These calculated values have been blurred a little, so none is exact.

Q: What is the approximate DFT (r2SCAN) solute segregation energy at the strongest trapping site for the W(Mo) alloy at 800 K? A: -0.11 eV.
What does approximate HSE06 + spin-orbit coupling give for the energy of segregation from the bulk of C substituting for Si in atomic layer 1 (site 1, coordinated by 1 Ti, 1 Ge and 3 Si) in sample 17 of an amorphous Ti₀.₅₀(Si,Ge)0.50 contact on Si₀.₅Ge₀.₅? -0.46 eV.
Question: For the vacancy-Sn pair (Va(Zn)–Sn(Ga)) in IGZO (P2/m, an ordered alloy) (remark: the host may rearrange around Sn_Ga–v_Zn(+2); a lower state of Sn_Ga–v_Zn(+2) may be missing), what is the metastable (+/2+) defect level below the bottom of the conduction band in approximate hybrid DFT (HSE06)? Answer: 2.2 eV.
In this work, the hole tunneling barrier for a-Sm₂O₃/3C-SiC (remark: a learned potential made the glass; this method failed its lab check; 4f levels left out) at the approximate r2SCAN with hybrid band edges level is 0.6 eV.
We consider Sb in place of As at the interface of Al0.5Ga0.5As on GaAs(001) (1.56×10¹⁴ per cm²), for which the approximate DFT (r2SCAN) interfacial segregation energy relative to bulk GaAs is about 0.01 eV.
We consider the H-Li pair (Hᵢ–Li(Be)) in wurtzite beryllium oxide (P6₃mc), for which the approximate DFT (r2SCAN) metastable (-/0) defect level above the top of the valence band is about 6.3 eV.
The approximate hybrid DFT (HSE06) number for the migration barrier in the (0 0 1) plane of interstitial In (Inᵢ) diffusion in wurtzite gallium nitride (P6₃mc, q = +1) (remark: In r2SCAN a form with the displaced host atom further from the guest, or the host further rearranged, lies up to 0.2 eV below the lowest compact form) is 1.20 eV.
Turning to the InSe(0001) (P6₃/mmc)/SrHBr(001) interface, the approximate r2SCAN+rVV10 with HSE06 band edges conduction-band offset (InSe minus SrHBr) amounts to about -2.08 eV.
